Estimated by a model fitted to DFT

Calculations on the cubic CoGa(110)/cubic LaCd(110) interface with ML-predicted r2SCAN+rVV10 yield a work of interfacial separation of 2.57 J m⁻².
With ML-predicted r2SCAN+rVV10, we obtain for P63/mmc Mg(10-11) on Cmcm HfSi2(001) a work of interfacial separation of 2.09 J m⁻².
With ML-predicted r2SCAN+rVV10, we obtain for the tetragonal Ti₄O₅(100)/rhombohedral ZnSnF₆(112̄0) interface (remark: this method failed a lab check: work of separation) a work of interfacial separation of 2.8 J m⁻².
With ML-predicted r2SCAN+rVV10, we obtain for the cubic VH₂(111)/antiperovskite Ti₃InN(111) interface a work of interfacial separation of 3.41 J m⁻².
Calculations on P-6m2 MoC(11-20) on R-3m Ba3P2O8(0001) with ML-predicted r2SCAN+rVV10 (remark: this method failed a lab check: work of separation) yield a work of interfacial separation of 1.1 J m⁻².
With ML-predicted r2SCAN+rVV10, we obtain for Ir(001) in contact with wolframite-structured MgWO₄(1̄11) (remark: this method failed a lab check: a work of adhesion's change between two substrates) a work of separation (WoS) of 1.28 J m⁻².
With ML-predicted r2SCAN+rVV10, we obtain for the tetragonal InGaP₂(112) [zincblende (110)]/tetragonal AlInAs₂(100) [zincblende (110)] interface a work of interfacial separation of 1.8 J m⁻².
Calculations on Pm-3m YPt3(100) on Pnma LaYO3(100) with ML-predicted r2SCAN+rVV10 (remark: this method failed a lab check: work of separation) yield a work of interfacial separation of 1.69 J m⁻².
Calculations on the rhombohedral MgPSe₃(0001)/cubic Li₂Se(111) interface with ML-predicted r2SCAN+rVV10 yield a work of interfacial separation of 0.25 J m⁻².
With ML-predicted r2SCAN+rVV10, we obtain for P6/mmm LaCu2(0001) on R-3m LiPb(01-12) a work of interfacial separation of 1.59 J m⁻².
Calculations on I-43d Cu15Si4(110) on P-6m2 WC(10-11) with ML-predicted r2SCAN+rVV10 yield a work of interfacial separation of 3.85 J m⁻².
Calculations on La(111) in contact with FeB-structured TiSi(110) with ML-predicted r2SCAN+rVV10 (remark: this method has passed no lab check, and failed one on pairs that react) yield a work of separation (WoS) of 2.38 J m⁻².
With ML-predicted r2SCAN+rVV10, we obtain for the cubic LaSn₃(100)/orthorhombic Ba₂ZnAs₂(010) interface (remark: this method failed a lab check: work of separation) a work of interfacial separation of 1.08 J m⁻².
Calculations on the rock-salt SrPo(100)/cubic SrN₂O₆(100) interface with ML-predicted r2SCAN+rVV10 yield a work of interfacial separation of 0.36 J m⁻².
With ML-predicted r2SCAN+rVV10, we obtain for R-3m NaYS2(0001) on Pnma BiCuS2(100) a work of interfacial separation of 0.7 J m⁻².
With ML-predicted r2SCAN+rVV10, we obtain for the cubic AcH₂(111)/cubic TmMg(100) interface a work of interfacial separation of 1.63 J m⁻².
With ML-predicted r2SCAN+rVV10, we obtain for the L12 NbIr₃(100)/rhombohedral Bi(0001) interface a work of interfacial separation of 2.76 J m⁻².
With ML-predicted r2SCAN+rVV10, we obtain for the AlB2-type ThNi₂(101̄1)/cubic LaPd₃(111) interface a work of interfacial separation of 2.63 J m⁻².
With ML-predicted r2SCAN+rVV10, we obtain for Pnnm CuSe2(101) on Pca21 PtGeSe(010) (remark: this method failed a lab check: work of separation) a work of interfacial separation of 0.67 J m⁻².
With ML-predicted r2SCAN+rVV10, we obtain for the tetragonal TiAl₃(112)/α-CdP₂(010) interface (remark: this method failed a lab check: work of separation) a work of interfacial separation of 1.36 J m⁻².
Calculations on I4/mmm Ca4P2O(001) on F-43m TiPtSn(100) with ML-predicted r2SCAN+rVV10 yield a work of interfacial separation of 1.58 J m⁻².
Calculations on I-42d CdSnP2(101) on Pm-3m SrZrO3(110) with ML-predicted r2SCAN+rVV10 yield a work of interfacial separation of 0.85 J m⁻².
Calculations on the orthorhombic Cu₃Sn(001)/cubic SrPd₂(100) interface with ML-predicted r2SCAN+rVV10 yield a work of interfacial separation of 2.4 J m⁻².
With ML-predicted r2SCAN+rVV10, we obtain for the orthorhombic AuSn₄(001)/bcc K(110) interface a work of interfacial separation of 1.05 J m⁻².
With ML-predicted r2SCAN+rVV10, we obtain for P4/nmm Bi2OS2(001) on Pnnm InS(100) a work of interfacial separation of 0.25 J m⁻².
With ML-predicted r2SCAN+rVV10, we obtain for the hexagonal Pt₂Ge(101̄0)/bcc V(110) interface a work of interfacial separation of 5.03 J m⁻².
Calculations on Ca(001) on YTaO4(−111) (M′-fergusonite structure) with ML-predicted r2SCAN+rVV10 (remark: this method failed a lab check: a work of adhesion's change between two substrates) yield a work of separation (WoS) of 1.13 J m⁻².
With ML-predicted r2SCAN+rVV10, we obtain for the orthorhombic Nb₃B₄(001)/monoclinic TaS₃(101̄) interface a work of interfacial separation of 2.61 J m⁻².
Calculations on the trigonal Ti₆O(101̄0)/cubic RbBr(100) interface with ML-predicted r2SCAN+rVV10 (remark: this method failed a lab check: work of separation) yield a work of interfacial separation of 0.66 J m⁻².
Calculations on R-3m PdCoO2(0001) on P3121 BaZnO2(0001) with ML-predicted r2SCAN+rVV10 (remark: this method failed a lab check: work of separation) yield a work of interfacial separation of 1.27 J m⁻².
With ML-predicted r2SCAN+rVV10, we obtain for Fm-3m Ir(100) on P21212 Pd7Se4(100) a work of interfacial separation of 3.48 J m⁻².
With ML-predicted r2SCAN+rVV10, we obtain for the hexagonal Zr₃Al₃C₅(0001)/tetragonal ZnSnAs₂(101) interface (remark: this method failed a lab check: work of separation) a work of interfacial separation of 1.58 J m⁻².